Machine-learning estimates, not calculations

According to ML-predicted HSE06, the Sc_Hf-Si_Hf complex in HfO2 in Pca2_1, no. 29 (remark: shallow levels aren't counted) has an ε(2-/3-) − E_v of 5.23 eV.

At the ML-estimated HSE06 level, the Hf_Ga-Hf_Ga complex in α-GaN (remark: shallow levels aren't counted) shows an ε(2+/1+) − E_v of 2.99 eV.

At the ML-predicted HSE06 level, the Cr_i-Ga_i complex in β-Ga2O3 in C2/m, no. 12 (remark: shallow levels aren't counted) shows an ε(5+/4+) − E_v of 2.21 eV.

According to ML-predicted HSE06, the B_C-Y_Si complex in zincblende SiC (remark: shallow levels aren't counted) has an ε(2+/1+) − E_v of 0.06 eV.

According to estimated HSE06, the Vac_Si-N_i complex in alpha-quartz SiO2 in P3_221, no. 154 (remark: shallow levels aren't counted) has an ε(1+/0) − E_v of 2.67 eV.

According to ML-predicted HSE06, the Cl_Se-Si_Se complex in zincblende ZnSe in F-43m, no. 216 (remark: shallow levels aren't counted) has an ε(1+/0) − E_v of 0.81 eV.

According to ML-predicted HSE06, Li on Hf's site next to W on Zr's site in HfZrO4 in Pc (an ordered alloy) (remark: shallow levels aren't counted) has an ε(1-/2-) − E_v of 3.72 eV.

According to estimated HSE06, the In_Al-Zn_Al complex in w-AlN (remark: shallow levels aren't counted) has an acceptor ionization energy (0/1-) of 0.95 eV.

According to estimated HSE06, Sc on Ce's site next to Si on Ce's site in ceria (CeO2) in Fm-3m (remark: shallow levels aren't counted) has an ε(2+/1+) − E_v of 0.76 eV.

According to ML-estimated HSE06, the Co_i-Li_i complex in diamond cubic Si (remark: shallow levels aren't counted) has an ε(1+/0) − E_v of 1 eV.

At the ML-estimated HSE06 level, the C_O-Cd_Al complex in corundum (Al2O3) (remark: shallow levels aren't counted) shows an ε(3+/2+) − E_v of 2.44 eV.

At the ML-predicted HSE06 level, the Li_In-O_i complex in c-In2O3 (remark: shallow levels aren't counted) shows an ε(2+/1+) − E_v of 0.53 eV.

At the ML-predicted HSE06 level, Hf on Sn's site next to N on O's site in rutile SnO2 in P42/mnm (remark: shallow levels aren't counted) shows an ε(2+/0) − E_v of 0.94 eV.